Output of a DFT surrogate for materials that may not exist (not simulated directly)

We ran ML-DFT (r2SCAN) on cubic Sr3LuRu3O13 (P2_13, #198) and found that its direction-averaged coefficient of linear thermal expansion (CLTE) at 300 K is 7.6 ×10⁻⁶ K⁻¹.
We ran ML-r2SCAN, quasi-harmonic to first order on trigonal RuGa2 (P-3m1, #164) and found that its average linear CTE at 300 K (r2SCAN) is 10.6 ×10⁻⁶ K⁻¹.
We ran ML-r2SCAN+rVV10, quasi-harmonic to first order on Y2NiPd10 (R-3m) and found that its average linear CTE at 300 K (r2SCAN) is 11.2 ×10⁻⁶ K⁻¹.
When monoclinic In3Ga3Te3Se8S4 (Cc, #9) is calculated with ML-DFT (r2SCAN), the direction-averaged coefficient of linear thermal expansion (CLTE) at 300 K is 12.0 ×10⁻⁶ K⁻¹.
We ran ML-DFT (r2SCAN) on tetragonal H4S5 (P4_2/nmc, #137) and found that its direction-averaged coefficient of linear thermal expansion (CLTE) at 300 K is 30.3 ×10⁻⁶ K⁻¹.
When cubic Ca3As2 (Ia-3, #206) is calculated with ML-DFT (r2SCAN), the direction-averaged coefficient of linear thermal expansion (CLTE) at 300 K is 10.4 ×10⁻⁶ K⁻¹.
We ran ML-r2SCAN, quasi-harmonic to first order on orthorhombic Mn2Ga6P (P222_1, #17) and found that its average linear CTE at 300 K (r2SCAN) is 17.9 ×10⁻⁶ K⁻¹.
We ran ML-r2SCAN, quasi-harmonic to first order on rhombohedral Zr2C2N (R-3m, #166) and found that its average linear CTE at 300 K (r2SCAN) is 6.4 ×10⁻⁶ K⁻¹.
When tetragonal BaY2O2F4 (I4/mmm, #139) is calculated with ML-r2SCAN, quasi-harmonic to first order, the average linear CTE at 300 K (r2SCAN) is 15.1 ×10⁻⁶ K⁻¹.
We ran ML-r2SCAN, quasi-harmonic to first order on tetragonal BaIr2As2 (I4/mmm, #139) and found that its average linear CTE at 300 K (r2SCAN) is 12.2 ×10⁻⁶ K⁻¹.
When cubic Fe3Y3Al2 (Ia-3d, #230) is calculated with ML-r2SCAN, quasi-harmonic to first order, the average linear CTE at 300 K (r2SCAN) is 11.5 ×10⁻⁶ K⁻¹.
When rhombohedral VSi3NiSe3 (R-3m, #166) is calculated with ML-r2SCAN, quasi-harmonic to first order, the average linear CTE at 300 K (r2SCAN) is 9.6 ×10⁻⁶ K⁻¹.